Compound; Symmetry; Case; Functional; Remark; Result
Fm-3m Au(111) on F-43m CdSe(100); -; -; ML-r2SCAN+rVV10 with HSE06 band edges; this method failed a lab check; Schottky barrier to the conduction band 0.40 eV
orthorhombic Ba2Ag3Ga5; #72; -; ML-r²SCAN; -; Drude plasma frequency 3.60 eV
Mg6O7Al16; Fm-3m; -; ML-r²SCAN; -; bulk elastic modulus 103 GPa
amorphous aluminum silicon zirconium oxynitride (Si/(Al+Si+Zr) = 0.29, Zr/(Al+Si+Zr) = 0.25, N/(N+O) = 0.38); -; -; ML-r2SCAN+rVV10; a learned potential made the glass; tensile modulus 156 GPa
W (110) bonded to Cu2O (111); -; -; ML-r2SCAN+rVV10 with HSE06 band edges; -; Schottky barrier to the conduction band 1.02 eV
rhombohedral ordered Ga0.5Al0.5As; #160; (Al_Ga + Ga_Al) defect complex, charge: 0; ML-r²SCAN; -; formation energy of a close antisite pair -0.05 eV
MgTe; P63/mmc; (10-10) surface, from the bulk band edges; ML-HSE06; -; VBM depth below vacuum 5.96 eV
Si0.9Dy0.1O1.95/GaN heterojunction; -; -; ML-r2SCAN with hybrid band edges; "a learned potential made the glass; this method failed a lab check; 4f levels left out"; electron injection barrier 3.78 eV
hexagonal Ti4SnAs3(21-30) surface; #194; -; ML-r²SCAN; -; surface formation energy 1.28 J m-2
KRb3NaAgPoF10; P312; -; ML-r²SCAN; -; hole effective mass m_h* 23.6 m₀
monoclinic Zr21Si3SnSeO53; #15; -; ML-r²SCAN; -; hole effective mass m_h* 8.9 m₀
La0.5Bi0.5ScO3/LaAl0.5Ga0.5O3 on BaSnO3(001); -; -; an ML model of a dielectric-dependent hybrid + spin-orbit coupling; this method failed a lab check; conduction band offset of LaAl0.5Ga0.5O3 with respect to La0.5Bi0.5ScO3 0.63 eV
monoclinic ZnSiO3 (100) deposited on hexagonal Ta2GaC (0001); -; -; ML-r2SCAN+rVV10; this method failed a lab check; ideal work of separation 2.45 J m-2
Fm-3m GeTe(100) on P6/mmm ScB2(10-11), fit 3; -; -; ML-r2SCAN+rVV10; this method failed a lab check; ideal work of separation 1.65 J m-2
hexagonal V2AlC (0001) deposited on cubic CsCl (110), fit 3; -; -; ML-r2SCAN+rVV10; this method failed a lab check; ideal work of separation 0.58 J m-2
La5Cu2Mg; I-4m2; -; ML-r²SCAN; -; modulus of rigidity 12.2 GPa